rhombohedral PtCoO2(01-12) on a cubic BAs(100) substrate
functional: ML-r²SCAN+rVV10 with HSE06 band edges
remark: this method failed a lab check
n-SBH: 1.44 eV

cubic Cu(100) on a monoclinic ScAl3N4(010) [wurtzite (11-20)] substrate
functional: ML-r²SCAN+rVV10 with HSE06 band edges
remark: this method failed a lab check
n-SBH: 2.47 eV

cubic Sc3InN(111) on a monoclinic Bi2Se3O10(110) substrate
functional: ML-r²SCAN+rVV10 with HSE06 band edges
remark: this method failed a lab check
n-SBH: 1.27 eV

cubic Ir(100) on a cubic AlAs(110) substrate
functional: ML-r²SCAN+rVV10 with HSE06 band edges
remark: this method failed a lab check
n-SBH: 0.78 eV

hexagonal YSi2(11-20) on a HfO2(010) (Pbca) substrate
functional: ML-r²SCAN+rVV10 with HSE06 band edges
remark: this method failed a lab check
n-SBH: 1.41 eV

P63/mmc NbSe2(0001) on I41/amd LuVO4(100)
functional: ML-r²SCAN+rVV10 with HSE06 band edges
remark: this method failed a lab check
n-SBH: 1.65 eV

cubic ZrN(100) on a tetragonal Ga2AsP(001) [zincblende (100)] substrate, fit 4
functional: ML-r²SCAN+rVV10 with HSE06 band edges
remark: this method failed a lab check
n-SBH: 0.98 eV

cubic ScAl3(100) on a rhombohedral Al6Ge5(10-11) substrate
functional: ML-r²SCAN+rVV10 with HSE06 band edges
remark: this method failed a lab check
n-SBH: 0.46 eV

hexagonal RhTe(10-10) on a tetragonal ZnCN2(110) substrate
functional: ML-r²SCAN+rVV10 with HSE06 band edges
remark: this method failed a lab check
n-SBH: 3.20 eV

cubic TbMg(100) on a cubic Sr3BiN(100) substrate, fit 2
functional: ML-r²SCAN+rVV10 with HSE06 band edges
remark: this method failed a lab check; 4f levels left out
n-SBH: 0.15 eV

P6/mmm YB2(10-10) on C2/c BiVO4(010)
functional: ML-r²SCAN+rVV10 with HSE06 band edges
remark: this method failed a lab check
n-SBH: 0.33 eV

P-6m2 WN(10-10) on R-3m NaN3(01-12)
functional: ML-r²SCAN+rVV10 with HSE06 band edges
remark: this method failed a lab check
n-SBH: 3.21 eV